{"compound": "cubic GaAg4La", "space_group": "F-43m", "method": "ML-DFT (r2SCAN)", "bulk modulus B_0 [GPa]": 85}